Learned estimates of DFT results for real and hypothetical materials

When amorphous In48Sn35Mg17 oxide is calculated with ML-r²SCAN+rVV10 (remark: a learned potential made the glass), the formation energy per atom (E_form) is -1.92 eV per atom.

We ran ML-r²SCAN, quasi-harmonic to first order on Ba6In2Bi [Immm] and found that its r2SCAN-calculated average linear thermal expansivity at room temperature is 18.9 10⁻⁶/K.